Approximate values from a learned model for known or invented materials (not first-principles results):

Crystal	Symmetry	Functional	Remark	Predicted electronic band gap [eV]
YGdRb2Se4	No. 166	ML-HSE06	-	2.8
Ni(BF4)F	Pnma	ML-HSE06	-	6.3
TiPtCaO5	No. 15	ML-HSE06	-	2.2
ScRaF5	No. 63	ML-HSE06	-	8.6
Cu3AgB4Se8	No. 1	ML-HSE06	-	2.6
CaTe2O5	No. 60	ML-PBE0	-	4.8
Ta2Ag2SrO7	No. 71	ML-HSE06	-	2.8
Ag3Al2Sc3Mg6S14	No. 3	ML-HSE06	-	0.6
HfGe2N4	No. 10	ML-HSE06	-	2.6
Ti2SiN4	Fd-3m	ML-HSE06	-	0.2
BeHgMg2S4	No. 111	ML-HSE06	-	2.9
CuK2BaF6	No. 14	ML-HSE06	-	4.6
Sn2InBiTe5	No. 36	ML-HSE06	-	1.0
Al15YO24	No. 6	ML-G0W0 with spin-orbit coupling	-	7.5
Sm2Mn5Cu3Se4O22	P1	ML-HSE06	4f levels left out	1.9
Al3Ge	P-62m	ML-HSE06	-	0.0
Al2TeF6	No. 144	ML-HSE06	-	1.9
Ca10Dy2Ga3O15	P31m	ML-HSE06	4f levels left out	0.3
TiSrCaO4	No. 129	ML-HSE06	-	3.6
ZnTlGaSiAs4	I-4	ML-HSE06	-	0.9
PtK2Cs2C2I2	No. 12	ML-HSE06	-	2.0
NaPaO3	Pnma	ML-HSE06	-	5.0
La2CuSnS6O24	No. 146	ML-HSEsol	-	3.5
Ga2Sr2S5	No. 198	ML-HSE06	-	3.6
In14Mg9GeS32	No. 35	ML-HSE06	-	2.2
K4SiSe4	P21	ML-HSE06	-	3.4
Bi2Ir3O9	No. 14	ML-HSE06	-	0.0
CsOI3	C2/c	ML-HSE06	-	2.2
Mg2ScAlO5	Cmcm	ML-HSE06	-	5.7
PdPS	Pbcn	ML-HSE06	-	1.9
Hg2Ag2Zn2GeO7	No. 12	ML-HSE06	-	1.5
HfW2C4	Pnnm	ML-HSE06	-	0.0